Estimates, from a fitted model

# ML-estimated direct bandgap [eV]; ML-estimated bandgap [eV]; ML-estimated Debye temperature θ_D [K]; ML-estimated volume per atom [Å^3]; ML-estimated coefficient of thermal conductivity [W/m·K]
perovskite GdCoO3 2.2 1.32 460 10.53 5.5
Rb2PtO2 2.8 2.05 240 18.90 2.2
SrHoAgSe3 2.4 2.17 220 25.3 1.0
Ag2SiS3 2.9 2.77 220 21.0 0.27
RbP (rubidium monophosphide) 1.6 1.31 190 31.4 1.2
BaS0.45Te0.55 3.0 3.24 190 37.9 2.9
Hg4In3Li3Mo2O14 2.6 2.42 280 13.00 2.0
Tb0.75Dy0.25AsS4 2.6 2.20 250 23.5 1.6
Sn0.84In0.16S 1.4 1.27 220 24.6 0.72
Ge0.42Sn0.58S 1.4 1.33 230 22.9 0.9
SrBiCuSe3 1.3 0.98 200 25.6 0.58
Zn0.8Sr0.2O 3.6 3.34 390 12.94 3.7
AsSe3Si 2.0 1.72 190 25.5 1.7
Hf0.8Sn0.2Te2 0.48 0.21 170 30.0 1.2
WS0.6Se1.4 1.7 1.73 240 19.58 27
Al0.1Ga1.9O3 (#167) 5.6 5.29 620 9.82 8
GaSe0.963Cd0.037 2.1 2.09 210 24.4 10
Mo12NO36 2.4 2.49 370 13.91 3.1
Cs4Rb6Ni15S20 1.7 1.27 200 23.6 1.6
Li0.19Ag0.81NbO3 2.9 2.91 360 12.45 1.2
NiV2Se12Rh4 0.45 0.33 240 18.75 1.6
Hf2.55Zr0.45MoN6 2.2 1.70 430 12.03 4.4
Rb2MgI4 4.6 4.60 120 43.7 0.54
Na2AuI5 1.5 1.40 100 37.4 0.55